ML-r²SCAN+rVV10 with HSE06 band edges gives S vacancy in TlIrS2 (space group R-3m) (remark: further charges may be stable) a transition level above valence band (+1/0) of 0.25 eV.

ML-HSE06 predicts that a Fe-on-Cu substitution (FeCu) in chalcopyrite CuBS2 (remark: further charges may be stable) has a transition level above valence band (+1/0) of 1.36 eV.

ML-r²SCAN with HSE06 band edges gives a S-on-O substitution (SO) in SeO2 (space group Fm-3m, No. 225) (remark: further charges may be stable) a transition level above valence band (+1/0) of 1.28 eV.

ML-HSE06 gives a native Na interstitial (Na_i) in Rb2Na4Zn6O9 (space group C2, No. 5) (remark: further charges may be stable) a transition level above valence band (+1/0) of 3.04 eV.

ML-HSE06 gives K on the Hg site (KHg) in KErHgTe3 (space group Cmcm, No. 63) (remark: further charges may be stable; 4f levels left out) a transition level above valence band (+1/0) of 0.15 eV.

ML-DD-RSH-CAM predicts that a H interstitial (H_i) in LuNbO4 (space group P2/c, No. 13) (remark: further charges may be stable) has a transition level above valence band (+1/0) of 4.52 eV.

ML-r²SCAN with HSE06 band edges predicts that a Ni-on-Sc substitution (NiSc) in Sc2Si2O7 (space group C2/m, No. 12) (remark: further charges may be stable) has a transition level above valence band (+1/0) of 0.84 eV.

ML-r²SCAN with HSE06 band edges predicts that a S-on-F substitution (SF) in RhF3 (space group R-3c, No. 167) (remark: further charges may be stable) has a transition level above valence band (+1/0) of 0.91 eV.

ML-DD-RSH-CAM predicts that a Fe-on-Zn substitution (FeZn) in Ag2ZnGeS4 (space group I-4, No. 82) (remark: further charges may be stable) has a transition level above valence band (+1/0) of 0.78 eV.

ML-r²SCAN with HSE06 band edges predicts that a Re-on-Mo substitution (ReMo) in Zr4Mo2As2O17 (space group Pnma, No. 62) (remark: further charges may be stable) has a transition level above valence band (+1/0) of 2.48 eV.

ML-HSE06 predicts that a Se-on-P substitution (SeP) in CoP2 (space group P21/c, No. 14) (remark: further charges may be stable) has a transition level above valence band (+1/0) of 0.67 eV.

ML-r²SCAN with HSE06 band edges predicts that C on S's site in BSbS4 (space group P3121) (remark: further charges may be stable) has a transition level above valence band (+1/0) of 0.91 eV.